Estimates from a network trained on simulations (not simulated directly)

GdTaO4 in C2/c by ML-r²SCAN → low-frequency dielectric constant 19.5
Ti₃La₂O₉ in P-1, #2 by ML-r²SCAN → low-frequency dielectric constant 33.9
Cu₂Pb₅SrS₇ in P2₁, #4 by ML-r²SCAN and r²SCAN+rVV10 → low-frequency dielectric constant 62.7
SrPS4 in P-1 by ML-r²SCAN and r²SCAN+rVV10 → low-frequency dielectric constant 7.7
CsAuF4 in P-1 by ML-r²SCAN → low-frequency dielectric constant 4.98
Pt₄As₂S₉ in C2/c, #15 by ML-r²SCAN and r²SCAN+rVV10 → low-frequency dielectric constant 12.7
SnBaB₁₂ in Fm-3m, #225 by ML-r²SCAN → low-frequency dielectric constant 19.2
InCsGe₂Br₆ in Cc, #9 by ML-r²SCAN and r²SCAN+rVV10 → low-frequency dielectric constant 19.6
Al₂Mg₂Te₃S₂ in R-3c, #167 by ML-r²SCAN → low-frequency dielectric constant 10.7
In₂TlKTeSe₃ in P2₁, #4 by ML-r²SCAN and HSE06 → low-frequency dielectric constant 15.4
MgIn3AsTe4 in R3m by ML-r²SCAN+rVV10 → low-frequency dielectric constant 10.9
Zn(H₂AsO₃)₂·H₂O in P-1, #2 by ML-r²SCAN and r²SCAN+rVV10 → low-frequency dielectric constant 5.90